Estimates for ideal, clean interfaces

formula & functional & remark & result \\
\hline
P6/mmm LaGa2(0001) on P63mc CdS(0001)A & ML-estimated r2SCAN+rVV10 & this method failed a lab check: work of separation & work of separation per unit area 2.22 J/m2 \\
tetragonal WB(001) grown on Cu3Au-type PaIr$_3$(100) & ML-estimated r2SCAN+rVV10 & - & work of separation per unit area 5 J/m2 \\
TaN(11-20) [P-62m] grown on β-Mo$_2$N(101) & ML-estimated r2SCAN+rVV10 & - & work of separation per unit area 3.71 J/m2 \\
antifluorite Ir$_2$P(111) grown on trigonal Ti$_2$O(01-11) & ML-estimated r2SCAN+rVV10 & - & work of separation per unit area 3.9 J/m2 \\
P-3m1 CaZn2P2(10-11) on I4/mcm SrS2(100) & ML-estimated r2SCAN+rVV10 & - & work of separation per unit area 0.66 J/m2 \\
AlB2-type YSi$_2$(10-10) grown on hexagonal KSnAs(10-10) & ML-estimated r2SCAN+rVV10 & this method failed a lab check: work of separation & work of separation per unit area 0.78 J/m2 \\
C15 YNi$_2$(100) grown on cubic CsPbF$_3$(110) & ML-estimated r2SCAN+rVV10 & this method failed a lab check: work of separation & work of separation per unit area 1.12 J/m2 \\
Os(0001)/wolframite-structured MgWO$_4$(010) interface & ML-estimated r2SCAN+rVV10 & this method failed a lab check: a work of adhesion's change between two substrates & interface separation energy 1.03 J/m2 \\
CsCl-type PrHg(111) grown on C15 ScNi$_2$(111) & ML-estimated r2SCAN+rVV10 & - & work of separation per unit area 2.71 J/m2 \\
hexagonal TaB$_2$(10-11) grown on orthorhombic BaAg$_2$(011) & ML-estimated r2SCAN+rVV10 & - & work of separation per unit area 1.47 J/m2 \\
C2 Ni5Ge3(110) on P-6m2 LiPd(0001) & ML-estimated r2SCAN+rVV10 & - & work of separation per unit area 2.62 J/m2 \\
bcc W(100) grown on trigonal SrMg$_2$As$_2$(0001) & ML-estimated r2SCAN+rVV10 & this method failed a lab check: work of separation & work of separation per unit area 2.42 J/m2 \\